These calculated values have been blurred a little, so none is exact.

The approximate HSE06 + spin-orbit coupling value of the n-SBH change for the Si/amorphous Ni0.50Si0.50 interface (sample 3) with P in place of Si at site 4 of layer 1 (neighboring atoms: 1 Ni and 4 Si) is about -0.24 eV.
Within approximate DFT (r2SCAN), the relative energy ΔE (substituting for As in GaAs atomic layer 7, main interface site = 0) for Sb in place of As at the interface of Al0.5Ga0.5As on GaAs(001) (1.56×10¹⁴ per cm²) comes to 0.03 eV.
Within approximate r2SCAN+rVV10 with HSE06 band edges, the valence band offset of ZrSSe with respect to WSeS for monolayer WSeS stacked on monolayer ZrSSe (remark: this method failed a lab check: barrier for holes) comes to -0.81 eV.
For a system consisting of the fluorine–vacancy pair moving on the oxygen sublattice in monoclinic HfO2 (q = +1), the approximate hybrid DFT (HSE06) energy at the top of the highest solute-atom jump is 2.10 eV.
In the approximate HSE06 + spin-orbit coupling description of interstitial C in the amorphous film of an a-Ti0.50(Si,Ge)0.50/Si0.5Ge0.5 contact (site 3, 3 Ti, 3 Ge and 1 Si neighbors, sample 3), the impurity segregation energy from the bulk is about -1.05 eV.
[approximate r2SCAN (VASP, relaxed, spin orbit: False)] The n-SBH change for a-Ti0.50Si0.50/Si (contact sample 4, dopant: In_Si, plane 2, site 1, NN: 4 Si) is 0.34 eV.
For a fluorine-for-oxygen substitution next to an yttrium-for-hafnium substitution (F_O–Y_Hf) in baddeleyite-type HfO2, the association energy (positive means attraction) for neutral pair from neutral constituents at the approximate hybrid DFT (HSE06) level of theory is 5.58 eV.
System: a carbon-for-phosphorus substitution next to a vacant indium site (C_P–Vac_In) in cubic InP (F-43m) (remark: C_P–v_In(0) can rearrange into a lower defect; C_P–v_In can rearrange into a lower defect); functional: approximate hybrid DFT (HSE06); (0/3-) thermodynamic transition level below the conduction band edge: about 0.1 eV.
This section concerns a carbon-for-nitrogen substitution next to a germanium-for-silicon substitution (C_N–Ge_Si) in beta-Si3N4, whose ΔE relative to the closest pair (lowest found, q = -1, d = 3.38 Å) in approximate DFT (r2SCAN) is about 0.4 eV.
For the site energy when replacing gallium in the second atomic layer of GaAs, with the main interface site taken as zero for the Mn-for-Al or Mn-for-Ga substitution at the heterointerface of Al0.5Ga0.5As on (001)-oriented GaAs (incorporated dose: 1.56x10^14 at/cm2), the approximate hybrid DFT (HSE06) value is about 0.0 eV.
For Ni migration by the vacancy mechanism in ZrN (Fm-3m, rock-salt, on Zr's site, paired with a vacancy of Zr), the 3D migration energy barrier E_m at the approximate DFT (r2SCAN) level of theory is 2.43 eV.
